Estimated by a model fitted to DFT

orthorhombic Y₄C₅(010) grown on orthorhombic Al₂TiO₅(010) by estimated r2SCAN+rVV10 (remark: this method failed a lab check: work of separation) => interfacial work of separation 1.7 J/m2
fcc Rh(111) grown on orthorhombic Ba₂ZnSb₂(010) by estimated r2SCAN+rVV10 (remark: this method failed a lab check: work of separation) => interfacial work of separation 1.9 J/m2
rock-salt PaN(111) grown on TiSi₂(010) [Cmcm] by estimated r2SCAN+rVV10 => interfacial work of separation 3.8 J/m2
monoclinic V₂O₅(001) grown on rhombohedral KPrS₂(0001) by estimated r2SCAN+rVV10 => interfacial work of separation 0.7 J/m2
tetragonal Hf₃Te₂(001) grown on tetragonal Co₂B(110) by estimated r2SCAN+rVV10 => interfacial work of separation 1.6 J/m2
tetragonal CuGaSe₂(101) grown on tetragonal AlGaAs₂(100) [zincblende (110)] by estimated r2SCAN+rVV10 => interfacial work of separation 0.7 J/m2
cubic ScS(100) grown on cubic BaZrO₃(100) by estimated r2SCAN+rVV10 (remark: this method failed a lab check: work of separation) => interfacial work of separation 0.9 J/m2
Pnnm PtGe2(101) on Fm-3m KCl(110) by estimated r2SCAN+rVV10 (remark: this method failed a lab check: work of separation) => interfacial work of separation 0.4 J/m2
orthorhombic SrRuO₃(010) grown on hexagonal FeSn(101̄0) by estimated r2SCAN+rVV10 => interfacial work of separation 2.1 J/m2
cubic Li₃Sb(111) grown on corundum-type Mg₄Nb₂O₉(0001) by estimated r2SCAN+rVV10 => interfacial work of separation 1.2 J/m2
orthorhombic Ir₂Si(001) grown on hexagonal Si₃N₄(101̄0) by estimated r2SCAN+rVV10 (remark: this method failed a lab check: work of separation) => interfacial work of separation 2.6 J/m2
Fm-3m LaS(100) on R-3m B13C2(0001) by estimated r2SCAN+rVV10 => interfacial work of separation 2.3 J/m2
tetragonal Pd₄Se(110) grown on tetragonal CaHI(001) by estimated r2SCAN+rVV10 (remark: this method failed a lab check: work of separation) => interfacial work of separation 0.7 J/m2
MoSi2-type TaNi₂(112) grown on orthorhombic SiSe₂(110) by estimated r2SCAN+rVV10 (remark: this method failed a lab check: work of separation) => interfacial work of separation 1 J/m2
L12 Ni₃Si(100) grown on cubic ScSe(100) by estimated r2SCAN+rVV10 => interfacial work of separation 2.7 J/m2
cubic HfO₂(111) grown on monoclinic MgV₂O₆(101̄) by estimated r2SCAN+rVV10 => interfacial work of separation 0.8 J/m2